# Output of a DFT surrogate for known or invented materials

LaPd3(111)/BaNb4O6(100) interface, coincidence cell 4 by ML-r2SCAN+rVV10 (remark: this method failed a lab check) => W_sep 2.44 J/m²